Please note that all values here are machine-learned estimates of the indicated method's results, not actual calculations or measurements. Some random noise has been added.

For Ag (001) on rutile-structured MgF₂ (110) with F impurities at 1.1e15 cm⁻² between them (remark: this method failed a lab check: a work of adhesion's change between two substrates), the estimated r2SCAN+rVV10 impurity-modified work of separation is 1.18 J/m2.
Method: estimated r²SCAN; property: relaxed interfacial work of separation; structure: the interface between Sb (0001) and B-type pentoxide-structured Ta₂O₅ (100) containing O impurities at 2.8e14 cm⁻² (remark: not checked against measurements); value: 0.7 J/m2.
Within estimated r²SCAN, the interfacial work of separation for Ta (110) on TiAl-terminated antiperovskite-structured Ti₃AlN (001) with Si at a coverage of 1/4 ML trapped beneath the film (remark: not checked against measurements) comes to 3.44 J/m2.
[estimated r2SCAN+rVV10] The relaxed separation work for TiN (001) on TiO₂ (100) (rutile type) with 0.10 ML of Cl trapped beneath the film (remark: this method failed a lab check: a work of adhesion's change between two substrates) is 0.9 J/m2.
For the relaxed interfacial work of separation for a film of Os (0001) on Pt-terminated delafossite-structured PtCoO₂ (0001) with 4.2 P atoms per square nanometre at the interface (remark: not checked against measurements), the estimated r²SCAN value is 3.62 J/m2.
For Bi (0001) in contact with MgB-terminated aluminium diboride-structured MgB₂ (101̄4) across an interface containing 5.8 atoms/nm² of Mg (remark: not checked against measurements), the film-substrate work of separation (including relaxation, with the impurity remaining on the surface where it is more stable) expected from estimated r²SCAN is 0.85 J/m2.
The estimated r2SCAN+rVV10 value of the work of adhesion (energy per area to part the interface into relaxed surfaces, leaving the impurity where the energy is lower) for Pd (111) on wolframite-structured ZnWO₄ (010) with 2.2e14 F atoms per square centimetre trapped beneath the film (remark: this method failed a lab check: a work of adhesion's change between two substrates) is about 0.7 J/m2.
The relaxed work of separation (impurity left on the energetically preferred surface) that estimated r2SCAN+rVV10 assigns to the Al₃Sc (111)/B-terminated aluminium diboride-structured HfB₂ (0001) junction incorporating 9.1e14 atoms/cm² of Ti (remark: this method has passed no lab check, and failed one on pairs that react) is 3.93 J/m2.
Estimated r²SCAN film-substrate work of separation (including relaxation, with the impurity remaining on the surface where it is more stable) for the interface between Pt (001) and rock salt-structured LiCl (001) containing C at a coverage of 1/2 ML (remark: not checked against measurements): about 0.1 J/m2.
Method: estimated r2SCAN+rVV10; property: relaxed adhesion energy (work per area to split the interface, minimized over which surface keeps the impurity); structure: the interface between Pt (001) and rock salt-structured LiCl (001) containing S at 0.69 monolayer coverage (remark: this method failed a lab check: a work of adhesion's change between two substrates); value: about 0.37 J/m2.
Method: estimated r2SCAN+rVV10; property: relaxed separation work (lower of the values for leaving the impurity on the film or on the substrate); structure: the Rh (111)/rutile-structured OsO₂ (101) junction incorporating Mn impurities at 8.2e14 cm⁻² (remark: this method has passed no lab check, and failed one on pairs that react); value: 4.13 J/m2.
Based on estimated r²SCAN, the work of adhesion (energy per area to part the interface into relaxed surfaces, leaving the impurity where the energy is lower) for ζ-Fe2N-structured W₂C (111) coated with Ga (010), with B impurities at 2.0e14 cm⁻² at the boundary (remark: not checked against measurements) is estimated at 2.4 J/m2.
At the estimated r2SCAN+rVV10 level, the interfacial work of separation (both surfaces relaxed, impurity retained by the one that binds it more strongly) for Pt (111) on rutile-structured RuO₂ (100) with 1.00 ML of S trapped beneath the film (remark: this method has passed no lab check, and failed one on pairs that react) is about 0.85 J/m2.
For the work of separation after relaxation for the interface between Cr (110) and B-type pentoxide-structured Ta₂O₅ (111) containing Cl at 0.31 monolayer coverage (remark: this method failed a lab check: a work of adhesion's change between two substrates), the estimated r2SCAN+rVV10 value is 0.3 J/m2.
The estimated r²SCAN relaxed interfacial work of separation for an interface holding 3.3 atoms of N per square nanometre between Sn (100) and lithium niobate-structured LiNbO₃ (112̄0) (remark: not checked against measurements) is 0.68 J/m2.
The estimated r2SCAN+rVV10 result for the impurity-modified work of separation of the Sn (100)/rutile-structured SnO₂ (101) interface with 2.8 Cl atoms per square nanometre (remark: this method failed a lab check: a work of adhesion's change between two substrates) is 1.0 J/m2.
We consider Rh (001) bonded to fluorite-structured CaF₂ (111) with an amount of Cl equivalent to 0.13 ML in between (remark: this method failed a lab check: a work of adhesion's change between two substrates), for which the estimated r2SCAN+rVV10 relaxed adhesion energy (work per area to split the interface, minimized over which surface keeps the impurity) is 0.3 J/m2.
The predicted relaxed adhesion energy (work per area to split the interface, minimized over which surface keeps the impurity) for Ta (110) deposited over N at a coverage of 0.45 ML on rock salt-structured NaCl (001) (remark: this method failed a lab check: a work of adhesion's change between two substrates), using estimated r2SCAN+rVV10, is about 0.2 J/m2.
